# ML estimates (not calculations)

## Ta2CdSiSe2S2 [C2], Ta migration by the vacancy mechanism, charge: 1, path: the easiest
ML-r2SCAN on a learned potential's paths results
migration barrier: 2.67 eV